Task: estimate the ML-r²SCAN result for Er<sub>3</sub>Fe<sub>5</sub>O<sub>12</sub> garnet.
Answer: highest zone-centre LO frequency 709 cm-1